ML-r2SCAN meta-GGA gives FP (space group P$\bar{1}$) a largest gap in the vibrational density of states (VDOS) of 91 cm⁻¹. ML-r2SCAN meta-GGA gives Hf$_5$HN$_4$ (space group I4/m) a largest gap in the vibrational density of states (VDOS) of 598 cm⁻¹. ML-r2SCAN meta-GGA gives LuSc$_4$B$_3$O$_{12}$ (space group P4/mbm) a largest gap in the vibrational density of states (VDOS) of 242 cm⁻¹. ML-r2SCAN meta-GGA predicts that Ni$_2$Zn$_3$Ge (space group Fd$\bar{3}$m) has a largest gap in the vibrational density of states (VDOS) of 8 cm⁻¹. ML-r2SCAN meta-GGA gives NbPtSn (space group F$\bar{4}$3m) a largest gap in the vibrational density of states (VDOS) of 5 cm⁻¹. ML-r2SCAN+U gives MnTi(AsO4)2 (space group P21/m) a largest gap in the vibrational density of states (VDOS) of 132 cm⁻¹. ML-r2SCAN meta-GGA gives BaSrTi2O6 (space group R3m) a largest gap in the vibrational density of states (VDOS) of 77 cm⁻¹. ML-r2SCAN meta-GGA predicts that TiCu$_2$Ge (space group I4$_1$/amd) has a largest gap in the vibrational density of states (VDOS) of 3 cm⁻¹. ML-r2SCAN meta-GGA predicts that Ca3ErN3 (space group P63/m, no. 176) has a largest gap in the vibrational density of states (VDOS) of 4 cm⁻¹. ML-r2SCAN+rVV10 predicts that C8H4CuY4CaS4 (space group P42/mmc) has a largest gap in the vibrational density of states (VDOS) of 1409 cm⁻¹. ML-r2SCAN meta-GGA predicts that CaMn$_2$As$_2$ (space group P$\bar{3}$m1) has a largest gap in the vibrational density of states (VDOS) of 0 cm⁻¹. ML-r2SCAN meta-GGA gives Mo$_5$P$_3$ (space group I4/mcm) a largest gap in the vibrational density of states (VDOS) of 27 cm⁻¹. ML-r2SCAN+rVV10 gives Rb$_3$GaAs$_2$ (space group C2/c) a largest gap in the vibrational density of states (VDOS) of 40 cm⁻¹. ML-r2SCAN meta-GGA gives La$_3$PaO$_7$ (space group Cmcm) a largest gap in the vibrational density of states (VDOS) of 12 cm⁻¹. ML-r2SCAN meta-GGA gives Al8Cd2As7PSe2 (space group I-42d) a largest gap in the vibrational density of states (VDOS) of 48 cm⁻¹. ML-r2SCAN meta-GGA predicts that DyCO3 (space group Pm) has a largest gap in the vibrational density of states (VDOS) of 365 cm⁻¹.